cubic MnRhZn2(110) in Fm-3m; an ML model of the study of adsorption in HSE06+D4 (starting from r2SCAN's structures); S adsorption energy (HSE06+D4): -1.89 eV